# Approximate values from a learned model for materials that may not exist (not first-principles results)

With ML-r2SCAN, we obtain for Pd7Cu4Cr9Se3S22 (P-42m, No. 111) a reflectance at 650 nm of 37 %.
With ML-r2SCAN, we obtain for Pd6NiGa2Ge (C2/m, No. 12) a reflectance at 650 nm of 60 %.
Calculations on TiZrCS (P63mc, No. 186) with ML-r2SCAN yield a reflectance at 650 nm of 49 %.
Calculations on Sn4Co4Be3MnBa3 (P-3, No. 147) with ML-r2SCAN yield a reflectance at 650 nm of 47 %.
With ML-r2SCAN, we obtain for Al6Zn3SiSn2 (P21/m, No. 11) a reflectance at 650 nm of 78 %.
With ML-r2SCAN, we obtain for Zn16Fe12GeAu3 (P4/mmm) a reflectance at 650 nm of 61 %.
Calculations on In4Sr3Ba (P4/mmm, No. 123) with ML-r2SCAN yield a reflectance at 650 nm of 63 %.
Calculations on MgSc5S6 (C2/m, No. 12) with ML-r2SCAN yield a reflectance at 650 nm of 75 %.
Calculations on ZrCa2Sb6As3 (I4/mmm, No. 139) with ML-r2SCAN+rVV10 yield a reflectance at 650 nm of 65 %.
With ML-r2SCAN+rVV10, we obtain for Y6NTe5 (P-3m1, No. 164) a reflectance at 650 nm of 31 %.
With ML-r2SCAN, we obtain for Co2La35Ge21N8 (P-6m2, No. 187) a reflectance at 650 nm of 44 %.
Calculations on La3Zn2Sn (Cm) with ML-r2SCAN yield a reflectance at 650 nm of 56 %.
With ML-r2SCAN, we obtain for Y4Mg12Al8SbPt3 (Cm, No. 8) a reflectance at 650 nm of 60 %.
With ML-r2SCAN, we obtain for MgAg2Pd6 (Fmmm, No. 69) a reflectance at 650 nm of 64 %.
Calculations on Hf2CuAu3 (P4mm) with ML-r2SCAN yield a reflectance at 650 nm of 47 %.
Calculations on Ti5Ga2B4Ru5W4 (Pmmn) with ML-r2SCAN yield a reflectance at 650 nm of 56 %.
Calculations on Pr6Bi3Zn2Te (C2/m) with ML-r2SCAN+rVV10 yield a reflectance at 650 nm of 39 %.
With ML-r2SCAN, we obtain for Pd2Ca2Sb (C2/c, No. 15) a reflectance at 650 nm of 49 %.
Calculations on Ru4Sn3Ga10Pr15 (I4mm, No. 107) with ML-r2SCAN yield a reflectance at 650 nm of 53 %.
Calculations on Y2Ni4RuGa3 (P-4m2) with ML-r2SCAN yield a reflectance at 650 nm of 61 %.
Calculations on TaTi3 (Cmcm, No. 63) with ML-r2SCAN yield a reflectance at 650 nm of 56 %.
With ML-r2SCAN, we obtain for Cu4GeC2As (P-6m2, No. 187) a reflectance at 650 nm of 58 %.
With ML-r2SCAN, we obtain for Ga4CuPdMg2 (Amm2, No. 38) a reflectance at 650 nm of 62 %.
With ML-r2SCAN, we obtain for Pt8Ba3K (R3m, No. 160) a reflectance at 650 nm of 59 %.